Zn3CdSe4 (P-43m), zinc vacancy (V_Zn) diffusion, ion charge: 2, path: the easiest
functional: ML-r²SCAN+rVV10 on a learned potential's paths
diffusion energy barrier: 1.20 eV

K2SnO2 (P-1), (110) surface, from the bulk band edges
functional: ML-r²SCAN+rVV10
valence band maximum below the vacuum level: 3.04 eV

In4ZnCa2Se9 (P2_12_12)
functional: ML-r²SCAN+rVV10
predicted band gap E_g: 1.47 eV

junction between Ca0.5Ba0.5HfO3 and K0.5Na0.5Ta0.5Nb0.5O3 on Sr0.5Pb0.5SnO3(001)
functional: an ML model of a dielectric-dependent hybrid + spin-orbit coupling
remark: this method failed a lab check
conduction band offset of K0.5Na0.5Ta0.5Nb0.5O3 with respect to Ba0.5Ca0.5HfO3: -2.28 eV

CaGd4Ti4O15 (P3)
functional: ML-r²SCAN
bulk modulus: 168 GPa

Fe5Mn15Sc4Ge16 (P4/mmm)
functional: ML-r²SCAN
predicted band gap E_g: 0.00 eV

Ga2NbZr2 (P4/mbm)
functional: ML-r²SCAN
bulk modulus: 132 GPa

Hf3GeO8 (Immm), Nb_Hf defect
functional: an ML model of the study of a defect (r²SCAN, against HSE06's band edges)
remark: further charges may be stable
defect formation energy E_f (E_F at midgap, most favorable chemical potentials): 0.44 eV

a-HfO2-ZrO2-Al2O3-La2O3 (27.9 mol% ZrO2, 7.3 mol% Al2O3 and 4.5 mol% La2O3, balance HfO2)
functional: ML-r²SCAN+rVV10
remark: a learned potential made the glass
energy of formation ΔE_f: -3.67 eV/atom

Ti4Bi2O11 (C2/c), H_i defect
functional: ML-HSE06
remark: further charges may be stable
(+/0) charge transition level above the VBM: 3.48 eV

6H-SiC(0001) contacted by ErS
functional: ML-r²SCAN with HSE06 band edges
remark: this method failed a lab check; 4f levels left out
Schottky barrier height for electrons: 1.18 eV

ZnO(000-1) contacted by Mo2B
functional: ML-r²SCAN with HSE06 band edges
remark: this method failed a lab check
Schottky barrier height for electrons: -0.02 eV